# Learned estimates of DFT results for materials that may not exist

Calculations on a terbium-for-barium substitution in tetragonal Ba₂TeF₂ (space group #139) with ML-r2SCAN with HSE06 band edges (remark: further charges may be stable; 4f levels left out) yield a transition level above valence band (+1/0) of 2.65 eV.